Calculated results with some random noise added

Calculations on the nearest-neighbour configuration of B occupying one Si site and the Mg_Si substitutional defect in α-quartz SiO2 with approximate HSE06 (remark: B_Si–Mg_Si(-3) may not be converged) yield an energy gain upon B_Si(-1) + Mg_Si(-2) → B_Si–Mg_Si(-3) of -1.89 eV.

Calculations on the C_O substitutional defect paired with a vacancy left by a missing O atom at nearest-neighbour distance in sapphire (Al2O3) with approximate HSE06 yield an association energy for C_O(0) + v_O(+1) → C_O–v_O(+1) of 2.03 eV.

With approximate HSE06, we obtain for the B_C substitutional defect and the P-on-C substitution side by side in 4H-SiC a binding energy associated with B_C(-1) + P_C(+1) → B_C–P_C(0) of 0.68 eV.

With approximate HSE06, we obtain for the Si_Hf substitutional defect with the La-on-Hf substitution as its nearest neighbour in hafnon (HfSiO4) a pair binding energy (La_Hf(-1) + Si_Hf(-2) → La_Hf–Si_Hf(-3)) of -0.63 eV.

Calculations on a single Sc atom replacing Hf in the first coordination shell of the V_O defect in HfZrO4 (Pc) (an ordered alloy) with approximate HSE06 yield a neutral-state association energy of 3.43 eV.

Calculations on Mn on Ga's site next to interstitial F in wurtzite GaN with approximate HSE06 (remark: Mn_Ga–F_i can rearrange into a lower defect; F_i can rearrange into a lower defect) yield a fixed-charge binding energy for Mn_Ga(+1) + F_i(+1) → Mn_Ga–F_i(+2) of 0.11 eV.

With approximate HSE06, we obtain for Si occupying one Hf site and a single F atom replacing O on neighbouring sites in monoclinic HfO2 a stabilization energy of the pair in F_O(+1) + Si_Hf(0) → F_O–Si_Hf(+1) of -0.02 eV.

Calculations on O occupying one N site in the first coordination shell of one Ga atom in place of a host Al atom in wurtzite AlN with approximate HSE06 yield a neutral complex dissociation energy of 0.54 eV.